Neither calculated nor measured, every value below is a machine-learned model's estimate of what the named method would find. Some random noise has been added.

Checked the ML-hybrid DFT (HSE06) E<sub>b</sub> for neutral defects (positive means attraction) for a substitutional zinc impurity paired with a substitutional tantalum impurity (Zn<sub>Ge</sub>–Ta<sub>Ge</sub>) in α-germanium and got 0.4 eV.
Within the ML-hybrid DFT (HSE06) approximation, the binding energy of the complex (neutral pair from neutral constituents, positive means attraction) for the Zr(Zn)–Pt(Zn) pair in zinc-blende ZnSe (F-43m) takes the value 2.4 eV.
The ML-DFT (r2SCAN) value of the relaxed interfacial work of separation for the Au (111)-on-NbN (001) interface carrying 3/4 ML of manganese (remark: not checked against measurements) is 2.92 J/m^2.
ML-hybrid DFT (HSE06) | the P4V cluster in silicon with the Li_i defect attached | incremental binding energy (separate cluster and interstitial minus the combined complex, all neutral) | 2.3 eV
For the association energy (neutral pair from neutral constituents, > 0 is attractive) of a defect pair of a Ta-on-B substitution and a C-on-N substitution in c-BN, ML-hybrid DFT (HSE06) yields 4.3 eV.
The entry for As on C's site next to interstitial Au in C (Fd-3m) records the ML-hybrid DFT (HSE06) pairing energy for neutral defects (isolated defects minus complex) as 2.00 eV.
Question: For the Cl_O–Al_Sr complex in antiferrodistortive strontium titanium oxide, what is the binding energy (positive if they attract) (between neutral defects) in ML-hybrid DFT (HSE06)? Answer: 1.2 eV.
The entry for a layer of Cu (001) on a substrate of Mo2N (001) with 1.3e15 fluorine atoms per square centimetre sandwiched between them (remark: not checked against measurements) records the ML-DFT (r2SCAN) work of adhesion (energy per area to part the interface into relaxed surfaces, leaving the impurity where the energy is lower) as about 1.4 J/m^2.
The value we adopt for the ML-DFT (r2SCAN) segregation energy per atom (most stable interface position minus a position inside the semiconductor) of an interstitial aluminum atom located at the Si (110)/SrSi boundary (remark: an idealized interface) is about -2.2 eV.
System: the complex formed by a titanium vacancy defect and phosphorus substituting for oxygen in tetragonal SrTiO3; functional: ML-hybrid DFT (HSE06); binding energy E_b for neutral pair from neutral constituents (isolated defects minus complex): 7.47 eV.
The relaxed separation work (lower of the values for leaving the impurity on the film or on the substrate) obtained with ML-DFT (r2SCAN) for SrF2 (111) coated with Fe (110), with a sheet density of 4.6e14 boron atoms per cm² at the boundary (remark: not checked against measurements) is 0.54 J/m^2.
For reference, the ML-DFT (r2SCAN) interfacial segregation energy for substitutional magnesium on the Si site at the buried interface of Ti5Sn3 (relaxed from COD 1541129)-covered Si (111) (remark: an idealized interface) is about -2.8 eV.
The ML-hybrid DFT (HSE06) number for the interstitial detachment energy (cost of moving the added interstitial far from the cluster, all species neutral) of the dopant-decorated vacancy Be3V in Ge (germanium) with titanium at an interstitial site attached is about 2.2 eV.
Q: What is the ML-DFT (r2SCAN) solute segregation energy (energy with the dopant at its preferred interface site less that with it in the semiconductor) for an extra oxygen atom between lattice sites located at the Si (111)/K (bcc) boundary (remark: an idealized interface)? A: about -0.7 eV.
Using ML-DFT (r2SCAN), we find that the segregation energy (minimum dopant energy over interface sites minus its energy within the semiconductor) for an interface between LaSn3 and Si (001) containing the vanadium interstitial (remark: an idealized interface) is -1.16 eV.
With the ML-r²SCAN+rVV10 functional, the relaxed work of separation for Pb (111) on NaCl (001) with 2.4e14 atoms/cm² of chlorine trapped beneath the film (remark: this method failed a lab check: a work of adhesion's change between two substrates) works out to 0.3 J/m^2.
